Rough figures, taken from calculations and perturbed at random.

Our approximate HSE estimate of the (3+/0) thermodynamic transition level above the valence band edge for a complex of a nitrogen-for-oxygen substitution and a sodium-for-magnesium substitution (N_O–Na_Mg) in MgO (Fm-3m) is about 0.83 eV.
Next is Mn migration by the vacancy mechanism in Au (Fm-3m, fcc, on Au's site, paired with a vacancy of Au), where approximate r²SCAN puts the energy of vacancy formation at about 0.74 eV.
[approximate r²SCAN] The energy of vacancy formation for vacancy-assisted diffusion of substitutional chromium on silver sites in Ag (Fm-3m, fcc) is 1.3 eV.
Here the highest solute-jump saddle-point energy E_sp for vacancy-assisted diffusion of substitutional nitrogen on oxygen sites in BeO (P63mc, wurtzite, -1 charge state) (remark: At the highest saddle the closed shell isn't the lowest electronic state) is given by approximate r²SCAN as about 5.26 eV.
Going by approximate r²SCAN, the upper-bound estimate of the three-dimensional migration energy barrier for potassium interstitial migration in ZnO (P63mc, wurtzite, +1 charge state) should be about 1.03 eV.
If you need the three-dimensional migration energy for bromine interstitial migration in Al2O3 (R-3c, corundum, +1 charge state), approximate r²SCAN gives 1.3 eV.
The predicted interface segregation energy E_seg with respect to bulk Si for substitutional As on the Si site at the GaP/Si(001) interface (sheet concentration of 1.69×10¹⁴ atoms/cm²), using approximate HSE, is -0.13 eV.
Going by approximate r2SCAN+rVV10, the W_sep for HgCdTe2(100) [zincblende (110)] on Ga2AsP(100) [zincblende (110)] should be 0.28 J/m².
Entry for the BiOs/amorphous HfO2 interface (remark: a learned potential made the glass): approximate r²SCAN unrelaxed work of separation = about 0.46 J/m².
